* Ga3AlO6 (P-1), Si on Ga's site: ML-HSE (remark: further charges may be stable) (1+/0) donor level above the valence band 4.70 eV
* LaMg9Al2 (I41/amd), (112) surface: ML-r²SCAN surface energy per unit area 0.82 J/m²
* 1L-Bi2Se3 supported on VTe2: ML-r2SCAN+rVV10 with HSE06 band edges (remark: this method failed a lab check) electron barrier height -0.43 eV
* fcc Rh, dilute Fe impurity: ML-r²SCAN solution energy E_sol (elemental solute reference) -0.39 eV
* ordered Hf0.5Zr0.5Mg2S4 (Cm, no. 8): ML-r²SCAN E_form -1.70 eV/atom
* Zr8Cu3Re12Au (I222), (010) surface: ML-r²SCAN surface energy per unit area 2.65 J/m²
* BaAl2Ge3O10 (P21/m): ML-r²SCAN m_e* 0.45 m_0
* In0.125Al0.875As0.125P0.875/Al0.5625Ga0.4375As0.75P0.25 on Al0.75Ga0.25As(110): ML-HSE06 + spin-orbit coupling (remark: this method failed a lab check) barrier height for electrons going from the first layer to the second layer 0.31 eV
* (201)-oriented Ta5SiB2 surface (C2/m, no. 12): ML-r²SCAN surface energy per unit area 3.21 J/m²
* AgRu2Y3 (P4/mmm, no. 123): ML-r²SCAN ω_p 4.51 eV
* AlPtMnTi (F-43m, no. 216): ML-HSE predicted E_g 1.22 eV
* Hf4Co4Si7 (I4/mmm): ML-r²SCAN shear modulus G 131 GPa
* (101)-oriented PdNdSb2 surface (P4/nmm, no. 129): an ML model of the study of adsorption in HSE06 (starting from r2SCAN's structures) E_ad of H using HSE06 -0.26 eV
* Ba3Nb2O8(01-12)/Sr4As2O(001) interface: ML-r2SCAN+rVV10 (remark: this method failed a lab check) W_sep 0.78 J/m²
* MoTa2Mg6As9 (P-42m, no. 111): ML-r²SCAN shear modulus G 18.0 GPa
* BaWO4(101)/SiO2(110) (I-42d) junction, coincidence cell 2: ML-r2SCAN+rVV10 with HSE06 band edges barrier height for holes going from the film to the substrate 1.12 eV
* SrGa4(112) on CaP(10-10): ML-r2SCAN+rVV10 with HSE06 band edges (remark: this method failed a lab check) electron barrier height 0.34 eV
* β-Al0.75In0.5Ga0.75O3/β-Ga0.75Al1.25O3 heterojunction, strained to β-In0.25Ga1.75O3 (−201): an ML model of a dielectric-dependent hybrid + spin-orbit coupling (remark: this method failed a lab check) barrier height for holes going from the first layer to the second layer 0.45 eV
* CaAl2Ge2O8 (Pc), Ir on Ca's site: ML-DD-RSH-CAM (remark: further charges may be stable) (1+/0) donor level above the valence band 4.55 eV
* Zr0.1Ge0.9O2 gate dielectric on 4H-SiC: ML-r2SCAN with hybrid band edges (remark: a learned potential made the glass; this method failed a lab check) conduction band discontinuity (barrier for electrons) 0.19 eV
* C10H17N7O2 (P-1, no. 2), oxygen monovacancy: ML-HSE (remark: further charges may be stable) (0/1-) acceptor level above the valence band 4.19 eV
* melt-quenched amorphous S69Ge14Al9Ga8: an ML model of a learned potential specific mass 2.47 g/cm^3
* Fm-3m Cs2PtCl6(111) on I-42d CuGaSe2(101): ML-r2SCAN+rVV10 with HSE06 band edges barrier height for holes going from the film to the substrate -1.98 eV
* 1L-phosphorene supported on Cu(110): ML-r2SCAN+rVV10 unrelaxed work of separation W_sep 1.67 J/m²